hexagonal Li6Co3B5N10 (P63/mmc), nitrogen vacancy | ML-DD-RSH-CAM (remark: further charges may be stable) | ε(0/1−) − E_v 3.15 eV
rhombohedral CaSc2TiO6 (R3), lithium at the calcium position | ML-r2SCAN with HSE06 band edges (remark: further charges may be stable) | ε(0/1−) − E_v 1.04 eV
orthorhombic CsTbZnSe3 (Cmcm), magnesium at the terbium position | ML-hybrid DFT (HSE06) (remark: further charges may be stable; 4f levels left out) | ε(0/1−) − E_v 0.42 eV
monoclinic La2ScAlO6 (P21/c), bromine at the oxygen position | ML-hybrid DFT (HSE06) (remark: further charges may be stable) | ε(0/1−) − E_v 5.64 eV
hexagonal gallium(II) sulfide (P63/mmc), hydrogen at the sulfur position | ML-r2SCAN+rVV10 with HSE06 band edges (remark: further charges may be stable) | ε(0/1−) − E_v 0.95 eV
triclinic Cu2MgSnSeS3 (P1), magnesium vacancy | ML-hybrid DFT (HSE06) (remark: further charges may be stable) | ε(0/1−) − E_v 0.16 eV
monoclinic Al2Te5 (C2/m), bismuth at the tellurium position | ML-hybrid DFT (HSE06) (remark: further charges may be stable) | ε(0/1−) − E_v 0.63 eV
triclinic La4Hf3O12 (P1), niobium at the hafnium position | ML-r2SCAN with HSE06 band edges (remark: further charges may be stable) | ε(0/1−) − E_v 4.52 eV
aluminum antimonide, silicon at the antimony position | ML-hybrid DFT (HSE06) (remark: further charges may be stable) | ε(0/1−) − E_v 0.07 eV
monoclinic CaZnSi2O6 (C2/c), cobalt at the silicon position | ML-r2SCAN with HSE06 band edges (remark: further charges may be stable) | ε(0/1−) − E_v 2.39 eV
tetragonal TlAlTe2 (I-42d), iron at the thallium position | ML-r2SCAN+rVV10 with HSE06 band edges (remark: further charges may be stable) | ε(0/1−) − E_v 1.55 eV
tetragonal ZGP (I-42d), rhodium at the germanium position | ML-r2SCAN with HSE06 band edges (remark: further charges may be stable) | ε(0/1−) − E_v 1.00 eV
monoclinic SrSn3S4 (Pm), nitrogen at the sulfur position | ML-hybrid DFT (HSE06) (remark: further charges may be stable) | ε(0/1−) − E_v 0.00 eV
monoclinic NaCaSiO3(OH) (P21), arsenic at the silicon position | ML-r2SCAN with HSE06 band edges (remark: further charges may be stable) | ε(0/1−) − E_v 3.84 eV
monoclinic rubidium dihydrogen phosphite (P21/c), nitrogen at the oxygen position | ML-r2SCAN with HSE06 band edges (remark: further charges may be stable) | ε(0/1−) − E_v 3.26 eV
monoclinic CaTe2O5 (P21/c), nitrogen at the oxygen position | ML-r2SCAN with HSE06 band edges (remark: further charges may be stable) | ε(0/1−) − E_v 1.66 eV